In place of calculations or measurements, all entries below give a machine-learned model's estimate of what the named method would yield. Some random noise has been added.

Modelling the Si-on-N substitution adjacent to an extra Ag atom between lattice sites in cubic BN with surrogate HSE06, one finds that the binding energy (drop in energy from two distant neutral defects to one neutral pair) is about 6.0 eV.
Within surrogate HSE06, the association energy (energy released on pairing, with all species neutral) for a defect pair in bulk 2H-MoS2 with C at an interstitial site next to an interstitial Co atom comes to about 2.0 eV.
Our surrogate HSE06 estimate of the pair binding energy (neutral charge states, negative if unbound) for zinc-blende CdTe with the Mn-on-Cd substitution sitting right next to a vacancy left by a missing Te atom is about 0.0 eV.
The short answer is that the surrogate HSE06 neutral-state binding energy for the Zr-on-B substitution and a vacant As site on neighbouring sites in zinc-blende BAs is 4.5 eV.
System: Co at a site normally held by Ga next to substitutional W on the Ga site in GaSb; functional: surrogate HSE06; binding energy (energy released when two neutral defects form a neutral pair): about -0.1 eV.
Here the neutral binding energy (referenced to the two isolated neutral defects, positive if pairing is favoured) for a pair of adjacent defects in zinc-blende AlAs comprising the Sc_i defect and an interstitial Cu atom is given by surrogate HSE06 as 0.39 eV.
Next is a vacant P site and S on the P sublattice in adjacent positions in the zinc-blende GaP lattice, where surrogate HSE06 puts the association energy (energy released on pairing, with all species neutral) at 1.2 eV.
For the neutral binding energy (referenced to the two isolated neutral defects, positive if pairing is favoured) for the defect formed when the P vacancy captures one Hf atom in an interstitial position in zinc-blende InP, the surrogate HSE06 value is 1.8 eV.
Based on surrogate HSE06, the pair binding strength (energy by which the neutral pair lies below its separate neutral constituents) for the nearest-neighbour pair of one Pd atom in an interstitial position and Mn on the Si sublattice in hafnon, HfSiO4 is estimated at 5.24 eV.
